Neural-network predictions for materials that may not exist (not calculations):

tetragonal Mg3Ag2Ge (space group P4/mmm) | ML-r²SCAN | bare intraband plasma frequency ħω_p 7.60 eV
tetragonal Pd2AuGa3 (space group P4/mmm) | ML-r²SCAN | bare intraband plasma frequency ħω_p 7.28 eV
orthorhombic Si8PtPd2 (space group Immm) | ML-r²SCAN | bare intraband plasma frequency ħω_p 3.75 eV
Ba3Ca12Mg3Al (space group R-3m) | ML-r²SCAN | bare intraband plasma frequency ħω_p 1.59 eV
rhombohedral Ti2Cr3Co (space group R-3m) | ML-r²SCAN | bare intraband plasma frequency ħω_p 3.77 eV
hexagonal MgHfAlB6 (space group P6mm) | ML-r²SCAN | bare intraband plasma frequency ħω_p 5.09 eV
Y4SnTe2Se (space group P2/m) | ML-r²SCAN+rVV10 | bare intraband plasma frequency ħω_p 3.70 eV
monoclinic Mo4Mg3Ir2 (space group C2/m) | ML-r²SCAN | bare intraband plasma frequency ħω_p 3.23 eV
CaCrCoP2 (space group I-4m2) | ML-r²SCAN | bare intraband plasma frequency ħω_p 2.84 eV
tetragonal Ba2PdAg3Sn4 (space group P-4m2) | ML-r²SCAN | bare intraband plasma frequency ħω_p 4.66 eV
cubic LaHfN2 (space group Fd-3m) | ML-r²SCAN | bare intraband plasma frequency ħω_p 5.06 eV
tetragonal Mg2TiPt4Sn (space group P4/mmm) | ML-r²SCAN | bare intraband plasma frequency ħω_p 4.62 eV
trigonal Ca3La3Al8Cu2Pt5 (space group P-3) | ML-r²SCAN | bare intraband plasma frequency ħω_p 3.39 eV
tetragonal La2Pt2In (space group P4/mbm) | ML-r²SCAN | bare intraband plasma frequency ħω_p 3.82 eV
trigonal Mg2Cu5Sc (space group P-3) | ML-r²SCAN | bare intraband plasma frequency ħω_p 5.09 eV
monoclinic Y3Bi2S (space group C2/m) | ML-r²SCAN+rVV10 | bare intraband plasma frequency ħω_p 3.23 eV
trigonal SrAlAg2Sn2 (space group P-3m1) | ML-r²SCAN | bare intraband plasma frequency ħω_p 4.53 eV
orthorhombic Y2Mg3Al4Au3 (space group Immm) | ML-r²SCAN | bare intraband plasma frequency ħω_p 3.98 eV
cubic SrCu3Ni4O12 (space group Im-3) | ML-r²SCAN+U | bare intraband plasma frequency ħω_p 2.64 eV
cubic In3Pt4Al4 (space group I-43m) | ML-r²SCAN | bare intraband plasma frequency ħω_p 4.10 eV
tetragonal CoHf6 (space group I4/mmm) | ML-r²SCAN | bare intraband plasma frequency ħω_p 3.17 eV
rhombohedral Y19Al21Cr14In4Au (space group R3m) | ML-r²SCAN | bare intraband plasma frequency ħω_p 1.67 eV
monoclinic CoYZn11 (space group C2/m) | ML-r²SCAN | bare intraband plasma frequency ħω_p 3.68 eV
tetragonal CaRu2B2C (space group I4/mmm) | ML-r²SCAN | bare intraband plasma frequency ħω_p 4.41 eV
orthorhombic Sr2LiVMg2 (space group Pmmm) | ML-r²SCAN | bare intraband plasma frequency ħω_p 2.53 eV
ScHf3Si2 (space group Fd-3m) | ML-r²SCAN | bare intraband plasma frequency ħω_p 2.24 eV
K2Au (space group I4/mcm) | ML-r²SCAN | bare intraband plasma frequency ħω_p 3.29 eV
orthorhombic HfMn2Zn2Cr3Sn2 (space group Amm2) | ML-r²SCAN | bare intraband plasma frequency ħω_p 2.23 eV
Ca3In4Sn (space group Cmcm) | ML-r²SCAN | bare intraband plasma frequency ħω_p 2.40 eV
monoclinic Pr3Sn4P2 (space group C2/m) | ML-r²SCAN | bare intraband plasma frequency ħω_p 3.28 eV
trigonal La3Sb2Al (space group P-3m1) | ML-r²SCAN | bare intraband plasma frequency ħω_p 2.02 eV
trigonal Rh2Au3Zn4 (space group P-3m1) | ML-r²SCAN | bare intraband plasma frequency ħω_p 5.61 eV